Machine-learning estimates, not calculations

Within ML-HSE06, one Al atom in place of a host Hf atom directly beside Mo on the Hf sublattice in o-HfO2 in Pca21 (remark: shallow levels aren't counted) is found to have a 0/-1 level relative to the VBM of 3.49 eV.

Within ML-r2SCAN, C-site Mn with an adjacent C vacancy with charge -2 in diamond is found to have a migration barrier of 6.84 eV.

The nearest-neighbour pair of the Mg_In substitutional defect and the Mn-on-In substitution in zinc-blende InP was studied in ML-predicted HSE06 (remark: shallow levels aren't counted), where its -1/-2 thermodynamic level below the CBM equals 0.53 eV.

Ga in place of one C atom paired with an In_C substitution in 4H-SiC was studied in ML-predicted HSE06 (remark: shallow levels aren't counted), where its E(+1/0) − E_VBM equals 1.04 eV.

Tin in place of one aluminum atom next to titanium replacing an aluminum atom in wurtzite AlN was studied in ML-HSE06 (remark: shallow levels aren't counted), where its location of ε(0/-1) above the valence band edge equals 4.3 eV.

Pt atom at an interstitial site with charge +1 in BAs in F-43m (zinc-blende) was studied in estimated HSE06, where its long-range migration barrier equals 1.23 eV.

Within ML-HSE06, Sb replacing a Hf atom next to a Co_i interstitial in Hf0.5Zr0.5O2 in hafnia's polar orthorhombic form, with Hf and Zr in alternate (001) planes (remark: shallow levels aren't counted) is found to have a +4/+3 charge-state transition energy above the VBM of 1.39 eV.

I on O moving with a neighbouring V_O in charge state +1 in GeO2 (rutile) was studied in surrogate r2SCAN, where its migration barrier equals 3.83 eV.

An In_Ga substitution next to tantalum replacing a gallium atom in zinc-blende GaAs in F-43m was studied in ML-estimated HSE06, where its complex binding energy with E_F at mid-gap equals 0.05 eV.

A complex of the V_La defect and the Li_La substitutional defect at nearest-neighbour separation in rhombohedral perovskite LaAlO3 was studied in surrogate HSE06, where its energy released by the reaction Li_La(-2) + v_La(-3) → Li_La–v_La(-5) equals -0.67 eV.

Within estimated HSE06, a complex of substitutional W on the Zn sublattice and a Cu_i interstitial in sphalerite (ZnS) is found to have a binding energy (attraction positive) for W_Zn(+1) + Cu_i(+1) → W_Zn–Cu_i(+2) of -0.09 eV.

Within ML-HSE06, the Ga-on-Zr substitution as a nearest neighbour of In on the Zr sublattice in monoclinic ZrO2 in P21/c is found to have a binding energy (positive if they attract) (Ga_Zr(-1) + In_Zr(-1) → Ga_Zr–In_Zr(-2)) of -0.02 eV.

Within ML-HSE06, interstitial Co next to interstitial Li in cubic Y2O3 in Ia-3 (remark: shallow levels aren't counted) is found to have a ε(0/-1) measured down from the conduction band edge of 0.05 eV.

Within ML-HSE06, the nearest-neighbour configuration of Li occupying one Ga site and substitutional Hf on the Ga site in wurtzite GaN in P63mc (remark: shallow levels aren't counted) is found to have an energy of the +1/0 transition above the valence band top of 0.13 eV.

Within surrogate HSE06, Mg substituting for Si beside an As_Si substitution in Si2N2O in Cmc21 (remark: shallow levels aren't counted) is found to have a thermodynamic +1/0 level above the valence band of 0.69 eV.

Within surrogate HSE06, migration of interstitial Ga in AlAs in F-43m (zinc-blende, charge -1) is found to have a migration barrier of 1.17 eV.

Within ML-r2SCAN, Cl on Ge moving with a neighbouring V_Ge, q = +1 in Ge (diamond-cubic) is found to have a long-range migration barrier of 1.77 eV.

Within ML-predicted HSE06, a nearest-neighbor pair of a lithium interstitial and interstitial hydrogen in wurtzite ZnO is found to have a binding energy evaluated at mid-gap of -0.34 eV.

Within estimated HSE06, a nearest-neighbor pair of an extra, interstitial fluorine atom and a Ga_Sb substitution in GaSb-I (remark: shallow levels aren't counted) is found to have a E_C − ε(0/-1) of 0.6 eV.

Within estimated HSE06, the first-neighbour pair formed by Nb substituting for Ge and a single Sn atom replacing Ge in zinc-blende SiGe (an ordered alloy) is found to have a complex binding energy with E_F at mid-gap of 0.07 eV.

Within surrogate HSE06, one Fe atom in an interstitial position in the first coordination shell of one C atom in an interstitial position in diamond cubic Si is found to have a fixed-charge binding energy (q = +1) of 1.09 eV.

In substituting for Ga as a nearest neighbour of a single Ga atom replacing O in monoclinic Ga2O3 was studied in ML-predicted HSE06, where its equilibrium binding energy at mid-gap equals 0.2 eV.

In on Si's site next to interstitial Mn in zircon, ZrSiO4 was studied in estimated HSE06 (remark: shallow levels aren't counted), where its thermodynamic charge transition level (+3/+2) from the valence band equals 1.44 eV.

A Mo atom occupying a Ti site paired with an extra, interstitial Sr atom in tetragonal SrTiO3 was studied in ML-HSE06 (remark: shallow levels aren't counted), where its energy of the +4/+3 transition below the conduction band bottom equals 0.84 eV.